Machine-learning estimates for real and hypothetical materials.

[ML-DFT (r2SCAN)] NiPdTi6 (Pm-3): plasma frequency ωp = 2.58 eV
[ML-r2SCAN+rVV10] amorphous silicon niobium aluminum oxynitride (Nb/(Si+Nb+Al) = 0.18, Al/(Si+Nb+Al) = 0.1, N/(N+O) = 0.64) (remark: a learned potential made the glass): elastic modulus = 172 GPa